Estimates for ideal, clean interfaces

crystal & method & remark & ideal work of separation [J m-2] \\
\hline
Pb (111) coating on SrVO$_3$ (110) & ML-estimated r2SCAN+rVV10 & this method has passed no lab check, and failed one on pairs that react & 0.51 \\
Ir (111) coating on α-cristobalite-type SiO$_2$ (111) & ML-estimated r2SCAN+rVV10 & this method failed a lab check: a work of adhesion's change between two substrates & 0.77 \\
Cmcm ScGe(010) on P42/mnm CrO2(101) & ML-estimated r2SCAN+rVV10 & - & 3.38 \\
orthorhombic AuSn$_4$ (010)/cubic ZrC (100) & ML-estimated r2SCAN+rVV10 & - & 1.77 \\